crystal  method  n-type Schottky barrier height [eV]
YF₃(010) (β-YF3 type)/TiAl(101) interface  ML-r²SCAN+rVV10 with HSE06 band edges  3.13
C(111) (diamond structure)/Zn(0001) interface  ML-r²SCAN+rVV10 with HSE06 band edges  3.74
LaGaO₃(010) (orthorhombic perovskite type)/Pt(111) interface  ML-r²SCAN+rVV10 with HSE06 band edges  3.34
Y₂SiO₅(−111) (X2 oxyorthosilicate type)/Sb(0001) interface  ML-r²SCAN+rVV10 with HSE06 band edges  3.48
Ni(001) on LaAlO3(10−10) (rhombohedral perovskite structure)  ML-r²SCAN+rVV10 with HSE06 band edges  1.97
CaCO₃(10−14) (calcite type)/Cu(001) interface  ML-r²SCAN+rVV10 with HSE06 band edges  3.50
Pb(111) on ScN(001) (rock salt structure)  ML-r²SCAN+rVV10 with HSE06 band edges  -0.18
TiO2-terminated SrTiO₃(001) (cubic perovskite type)/Au(001) interface  ML-r²SCAN+rVV10 with HSE06 band edges  0.68
YVO₄(110) (zircon type)/Rh(111) interface  ML-r²SCAN+rVV10 with HSE06 band edges  0.65
AlF₃(10−10) (rhombohedral trifluoride type)/Co(0001) interface  ML-r²SCAN+rVV10 with HSE06 band edges  2.87
SiO₂(111) (α-cristobalite structure)/Pt(111) interface  ML-r²SCAN+rVV10 with HSE06 band edges  5.55
YOF(0001) (rhombohedral oxyfluoride type)/Pt₃Sn(111) interface  ML-r²SCAN+rVV10 with HSE06 band edges  3.85
Cu3Au(111) on MgWO4(−111) (wolframite structure)  ML-r²SCAN+rVV10 with HSE06 band edges  0.84
SrO(001) (rock salt type)/Tl(0001) interface  ML-r²SCAN+rVV10 with HSE06 band edges  2.30
BaO(110) (rock salt type)/Na(110) interface  ML-r²SCAN+rVV10 with HSE06 band edges  0.16
Pt(111) on TeO2(100) (paratellurite structure)  ML-r²SCAN+rVV10 with HSE06 band edges  2.37
YOF(0001) (rhombohedral oxyfluoride type)/Nb(110) interface  ML-r²SCAN+rVV10 with HSE06 band edges  2.28
MgCO₃(10−14) (calcite type)/V(110) interface  ML-r²SCAN+rVV10 with HSE06 band edges  2.18
Pt(111) on Cu2O(111) (cuprite structure)  ML-r²SCAN+rVV10 with HSE06 band edges  1.19
V₂O₅(001) (shcherbinaite type)/Tl(0001) interface  ML-r²SCAN+rVV10 with HSE06 band edges  0.54
Au(111) on Li2O(111) (antifluorite structure)  ML-r²SCAN+rVV10 with HSE06 band edges  5.43
SnO₂(100) (rutile type)/Cu(111) interface  ML-r²SCAN+rVV10 with HSE06 band edges  -0.34
Sc₂O₃(110) (bixbyite type)/Pt(001) interface  ML-r²SCAN+rVV10 with HSE06 band edges  3.01
SrO-terminated SrTiO₃(001) (cubic perovskite type)/Ir(111) interface  ML-r²SCAN+rVV10 with HSE06 band edges  1.84